Estimated by a model fitted to DFT

P4/mbm Hf3Ge2(100) on P6/mmm NdGa2(0001) by estimated r²SCAN+rVV10 => separation work 2.9 J m-2
Cu<sub>3</sub>Al(100) [Pmmn] grown on ZrTe<sub>2</sub>(0001) [P-3m1] by estimated r²SCAN+rVV10 => separation work 0.86 J m-2
P42/mnm TaO2(110) on P63/mmc Tb(10-10) by estimated r²SCAN+rVV10 => separation work 3.29 J m-2
YH<sub>2</sub>(111) [Fm-3m] grown on CaGe<sub>2</sub>O<sub>5</sub>(100) [P-1] by estimated r²SCAN+rVV10 (remark: this method failed a lab check: work of separation) => separation work 2.06 J m-2
Ti<sub>2</sub>InN(0001) [P6<sub>3</sub>/mmc] grown on Ir(110) [Fm-3m] by estimated r²SCAN+rVV10 => separation work 6.57 J m-2
CaZrO<sub>3</sub>(001) [Pnma] grown on CoCr<sub>2</sub>O<sub>4</sub>(100) [Fd-3m] by estimated r²SCAN+rVV10 => separation work 2.24 J m-2
WP<sub>2</sub>(021) [Cmc2<sub>1</sub>] grown on ZnSb(100) [Pbca] by estimated r²SCAN+rVV10 (remark: this method failed a lab check: work of separation) => separation work 0.92 J m-2
Cu<sub>2</sub>CdSnTe<sub>4</sub>(001) [I-42m] grown on RbMnF<sub>3</sub>(100) [Pm-3m] by estimated r²SCAN+rVV10 => separation work 0.49 J m-2
Zr(0001) [P6<sub>3</sub>/mmc] grown on Nb<sub>2</sub>Se<sub>9</sub>(001) [P-1] by estimated r²SCAN+rVV10 (remark: this method failed a lab check: work of separation) => separation work 3.63 J m-2
Ta(110) [Im-3m] grown on BaBr<sub>2</sub>(001) [Pnma] by estimated r²SCAN+rVV10 (remark: this method failed a lab check: work of separation) => separation work 0.69 J m-2
YCu<sub>5</sub>(10-10) [P6/mmm] grown on LiPd(10-10) [P-6m2] by estimated r²SCAN+rVV10 => separation work 3.13 J m-2
LaRu<sub>2</sub>(100) [Fd-3m] grown on NaTmS<sub>2</sub>(10-14) [R-3m] by estimated r²SCAN+rVV10 (remark: this method failed a lab check: work of separation) => separation work 1.65 J m-2